Estimated by a model fitted to DFT

formula; method; remark; work of separation [J/m^2]
Fm-3m HfB12(111) on Fm-3m SrO(100); ML-predicted r2SCAN+rVV10; this method failed a lab check: work of separation; 1.26
P6/mmm ScB2(11-20) on P21/c Sr2B2O5(101); ML-predicted r2SCAN+rVV10; this method failed a lab check: work of separation; 1.42